Predictions of a model fitted to DFT for known or invented materials (not first-principles results).

ML-r2SCAN+rVV10 run on K2Sc12AuC6S3 (Cmmm), neutral V_{Au} defect, in the gold-rich limit finished: defect formation energy = 2.06 eV
ML-DFT-r2SCAN run on Eu2Gd3Sc11O24 (P2_1/m), Sc and Gd on each other's sites, charge: 0 finished: formation energy of a close antisite pair = 0.43 eV
ML-r2SCAN+rVV10 run on Rb3SiSe3 (C2/m) finished: predicted electronic band gap = 2.78 eV
ML-r2SCAN with HSE06 band edges run on LaTe/β-Ga2O3(100) interface (remark: this method failed a lab check) finished: n-type Schottky barrier = 0.10 eV